Surrogate-model predictions

Crystal & Theory & Remark & Work of separation [J/m²] \\
\hline
tetragonal SnO(001) covered by tetragonal TiH2(101) & ML-estimated r²SCAN+rVV10 & this method failed a lab check: work of separation & 0.6 \\
Sr(001) on C(0001) (graphite structure) & ML-estimated r²SCAN+rVV10 & this method failed its lab check & 0.7 \\
Ni(111) deposited on Mo5Si3(101) (W5Si3 type) & ML-estimated r²SCAN+rVV10 & this method has passed no lab check, and failed one on pairs that react & 4.3 \\
cubic ZrRh3(110) covered by cubic LaRu2(110) & ML-estimated r²SCAN+rVV10 & - & 4.6 \\
tetragonal TiAl3(101) covered by cubic TbHg(100) & ML-estimated r²SCAN+rVV10 & - & 2.8 \\
Fm-3m NaCl(110) on P63/m PrBr3(10-11) & ML-estimated r²SCAN+rVV10 & - & 0.3 \\
orthorhombic SiSe2(010) covered by hexagonal Na3P(0001) & ML-estimated r²SCAN+rVV10 & - & 0.3 \\
P42/mnm CrO2(100) on P42/mnm MgF2(100) & ML-estimated r²SCAN+rVV10 & this method failed a lab check: work of separation & 1.9 \\
orthorhombic BiF3(100) covered by hexagonal BeO(11-20) & ML-estimated r²SCAN+rVV10 & - & 1.1 \\
Cd(0001) on MoO2(100) (tugarinovite structure) & ML-estimated r²SCAN+rVV10 & this method has passed no lab check, and failed one on pairs that react & 0.7 \\
tetragonal MnPt(001) covered by hexagonal TiB2(10-12) & ML-estimated r²SCAN+rVV10 & - & 4.4 \\
Pb(111) deposited on ScN(001) (rock salt type) & ML-estimated r²SCAN+rVV10 & this method failed its lab check & 0.6 \\
tetragonal TaO2(110) covered by cubic YbIn(100) & ML-estimated r²SCAN+rVV10 & - & 2.1 \\
tetragonal TiAl3(001) covered by cubic Ir(100) & ML-estimated r²SCAN+rVV10 & - & 6.3 \\
orthorhombic Co2Si(101) covered by orthorhombic PtGe(001) & ML-estimated r²SCAN+rVV10 & - & 3.5 \\
Y(0001) deposited on VC(001) (rock salt type) & ML-estimated r²SCAN+rVV10 & this method has passed no lab check, and failed one on pairs that react & 2.9 \\
P-3m1 SnSe2(0001) on Pnma BaCO3(100) & ML-estimated r²SCAN+rVV10 & - & 0.3 \\
hexagonal MoS2(0001) covered by trigonal Ta2C(0001) & ML-estimated r²SCAN+rVV10 & this method failed a lab check: work of separation & 2.3 \\
cubic C(100) covered by orthorhombic Cs2Se3(010) & ML-estimated r²SCAN+rVV10 & - & 0.7 \\
cubic TiN(100) covered by orthorhombic TiB(101) & ML-estimated r²SCAN+rVV10 & - & 3 \\
Tl(0001) on HfC(001) (rock salt structure) & ML-estimated r²SCAN+rVV10 & this method has passed no lab check, and failed one on pairs that react & 1.2 \\
rhombohedral CaCN2(11-20) covered by cubic FeNi3(111) & ML-estimated r²SCAN+rVV10 & this method failed a lab check: work of separation & 0.9 \\
cubic NbC(100) covered by tetragonal W5Si3(100) & ML-estimated r²SCAN+rVV10 & - & 2.1 \\
cubic Nb(110) covered by cubic V(100) & ML-estimated r²SCAN+rVV10 & - & 4.1 \\
hexagonal Sc2O2S(0001) covered by orthorhombic BiTi8O7(010) & ML-estimated r²SCAN+rVV10 & this method failed a lab check: work of separation & 1.2 \\
Cmcm BaPd(010) on F-43m BN(110) & ML-estimated r²SCAN+rVV10 & this method failed a lab check: work of separation & 1 \\
orthorhombic MgNb2O6(100) covered by cubic DyH2(110) & ML-estimated r²SCAN+rVV10 & this method failed a lab check: work of separation & 1.6 \\
cubic Sc3InN(111) covered by trigonal Ta2N(10-10) & ML-estimated r²SCAN+rVV10 & - & 3.6 \\
hexagonal MnTe(10-10) covered by cubic Pt(110) & ML-estimated r²SCAN+rVV10 & this method failed a lab check: work of separation & 2.4 \\
orthorhombic BeSiN2(010) covered by monoclinic InTaO4(010) & ML-estimated r²SCAN+rVV10 & - & 2.6 \\
tetragonal NiF2(110) covered by cubic Co2FeAl(100) & ML-estimated r²SCAN+rVV10 & this method failed a lab check: work of separation & 1 \\
Bi(0001) on CaF2(110) (fluorite structure) & ML-estimated r²SCAN+rVV10 & this method failed a lab check: a work of adhesion's change between two substrates & 0.2 \\